Learned estimates of DFT results (not calculations)

ML-r2SCAN and r2SCAN+rVV10 run on BeB2Se4 [I-4] finished: electronic dielectric constant = 7.04
ML-r2SCAN+rVV10 run on Hf3Fe3Te2P2 [Pm-3m] finished: K_0 = 127 GPa
an ML model of a learned potential run on a-Ge14Sb10Te9S67 (at.%) finished: density ρ = 3.16 g/cm³
ML-r2SCAN and r2SCAN+rVV10 run on Sn2SiSe6 [Ibam] finished: static dielectric constant ε_0 = 8.8
ML-HSE06 hybrid DFT run on Li15Br2Cl3O5 [R32] finished: estimated VBM–CBM gap = 5.65 eV
ML-r2SCAN+rVV10 run on Pt3Ni7(510) surface [C2/m] finished: surface energy σ = 2.19 J/m2
ML-r2SCAN meta-GGA run on GaH11C17Br3N5 [C2/c] finished: r2SCAN high-frequency relative permittivity = 3.19
ML-r2SCAN+rVV10 with HSE06 band edges run on Im-3m Fe(110) on Fm-3m PbSe(100), fit 2 (remark: this method failed a lab check) finished: Schottky barrier to the conduction band = -0.16 eV